Values estimated by a neural network for possibly hypothetical materials (not first-principles results)

Calculations on rhombohedral Na$_2$PbCr$_2$O$_8$ (R-3m, no. 166) with ML-r²SCAN yield an effective mass of electrons of 2.37 m_0.
Calculations on a-Ca$_{0.57}$In$_{0.43}$O$_{1.215}$ with ML-r2SCAN with HSE06's shift (remark: a learned potential made the glass; this method failed a lab check) yield an estimated Tauc bandgap E$_g$ of 2.96 eV.